Estimated by a model fitted to DFT

According to estimated HSE06, a nearest-neighbor pair of Sc replacing a Ti atom and Re replacing a Ti atom in anatase TiO2 (space group I41/amd) has a binding energy of the +2 complex of 0.37 eV.

At the surrogate HSE06 level, a nearest-neighbor pair of interstitial H and a Ga atom occupying a N site in wurtzite AlN shows a reaction energy gain for Ga_N(-1) + H_i(+1) → Ga_N–H_i(0) of 2.01 eV.

At the estimated HSE06 level, substitutional Sn on the Ga site with substitutional Al on the Ga site as its nearest neighbour in zinc-blende GaAs shows a binding energy (positive if they attract) (Al_Ga(0) + Sn_Ga(+1) → Al_Ga–Sn_Ga(+1)) of -0.01 eV.

At the ML-HSE06 level, Be replacing a Si atom paired with an O atom at an interstitial site in diamond cubic Si (space group Fd-3m) shows a neutral complex dissociation energy of 0.7 eV.

At the ML-HSE06 level, one Ti atom in place of a host Sn atom as a nearest neighbour of a single Sn vacancy in rutile SnO2 shows a binding energy at E_F = mid-gap of 1.02 eV.

At the ML-predicted HSE06 level, Cu on Hf's site next to Si on Zr's site in HfZrO4 (space group Pc) (an ordered alloy) shows a binding energy of the pair in charge state +2 of 0.69 eV.

At the surrogate HSE06 level, a complex of In at a Zr site and Ta on the Zr site in monoclinic ZrO2 shows a complex binding energy with E_F at the conduction band's bottom of 0.06 eV.

At the ML-estimated HSE06 level, interstitial Co next to interstitial Cu in B4 ZnO shows a binding energy (positive if they attract) (Fermi level at mid-gap) of -0.26 eV.

At the surrogate HSE06 level, the Y_Si substitutional defect directly beside a single F interstitial in 4H-SiC (space group P63mc) shows an equilibrium binding energy at mid-gap of 0.3 eV.

At the estimated HSE06 level, C at a site normally held by O in the first coordination shell of the Y_Si substitutional defect in α-quartz SiO2 (space group P3221) shows an equilibrium binding energy at the conduction band's bottom of -1.16 eV.

At the ML-estimated HSE06 level, Si on O's site next to Y on Al's site in α-Al2O3 shows a binding energy, neutral complex from neutral partners of 0.52 eV.

At the estimated HSE06 level, Ti on Hf's site next to interstitial Cu in polar orthorhombic HfO2 shows a pair binding energy at total charge 0 of 0.74 eV.